According to ML-r2SCAN+rVV10 with HSE06 band edges, Fm3̄m NbN (100) on I4/mmm CsAuCl₃ (112) (remark: this method failed a lab check) has an electron barrier of 0.12 eV.

At the ML-r2SCAN+rVV10 with HSE06 band edges level, I4/mmm In (001) on Pnma SrCaSi (100) (remark: this method failed a lab check) shows an electron barrier of 0.35 eV.

At the ML-r2SCAN+rVV10 with HSE06 band edges level, P6̄m2 WN (101̄0) on P3̄m1 SrZn₂P₂ (0001) (remark: this method failed a lab check) shows an electron barrier of 1.20 eV.

At the ML-r2SCAN+rVV10 with HSE06 band edges level, Fm3̄m Au (110) on Pnma PbCl₂ (001) (remark: this method failed a lab check) shows an electron barrier of 1.51 eV.

According to ML-r2SCAN+rVV10 with HSE06 band edges, Im3̄m Nb (110) on Amm2 BaTiO₃ (100) (remark: this method failed a lab check) has an electron barrier of 0.28 eV.

According to ML-r2SCAN+rVV10 with HSE06 band edges, Fm3̄m Al (100) on Pnma Sb₂S₃ (101) (remark: this method failed a lab check) has an electron barrier of 0.56 eV.

According to ML-r2SCAN+rVV10 with HSE06 band edges, I4/mmm TaNi₂ (112) on F4̄3m BN (110) (remark: this method failed a lab check) has an electron barrier of 3.05 eV.

At the ML-r2SCAN+rVV10 with HSE06 band edges level, Pm3̄m NbRh₃ (111) on P6₃/mmc BN (0001) (remark: this method failed a lab check) shows an electron barrier of 2.51 eV.